Calculated results with some random noise added

α-quartz SiO<sub>2</sub> (P3<sub>2</sub>21, #154), tin-lithium pair (Sn<sub>Si</sub>–Li<sub>i</sub>) / approximate HSE06 / transition level above valence band (+1/0): 5 eV
ordered Hf<sub>0.5</sub>Zr<sub>0.5</sub>O<sub>2</sub> (Pc, #7), Mn<sub>i</sub> diffusion, ordered ferroelectric, charge state +3, unpaired electrons: 4 / approximate r²SCAN / migration barrier (along [1 0 0]): 2.16 eV
monoclinic HfO<sub>2</sub>, barium-magnesium pair (Ba<sub>Hf</sub>–Mg<sub>Hf</sub>) / approximate HSE06 (remark: the host may rearrange around Ba_Hf–Mg_Hf(0); the host may rearrange around Ba_Hf(0)) / binding energy (positive if they attract) (Ba_Hf(0) + Mg_Hf(0) → Ba_Hf–Mg_Hf(0)): 1.5 eV
theta-Al<sub>2</sub>O<sub>3</sub>, magnesium-magnesium pair (Mg<sub>Al</sub>–Mg<sub>Al</sub>) / approximate HSE06 / transition level above valence band (0/-1): 1.07 eV
diamond cubic Si, bismuth-antimony pair (Bi<sub>Si</sub>–Sb<sub>Si</sub>) / approximate HSE06 / binding energy (positive if they attract) (between neutral defects): 0.08 eV
wurtzite GaN (P6<sub>3</sub>mc, #186), calcium-calcium pair (Ca<sub>Ga</sub>–Ca<sub>Ga</sub>) / approximate HSE06 / binding energy (positive if they attract) (Ca_Ga(-1) + Ca_Ga(-1) → Ca_Ga–Ca_Ga(-2)): -0.78 eV
beta-Ga2O3 (C2/m), Ga vacancy / approximate HSE06 (remark: v_Ga(+1) can rearrange into a lower defect; the host may rearrange around v_Ga(+1); v_Ga can rearrange into a lower defect) / transition level above valence band (+1/-1): 1.47 eV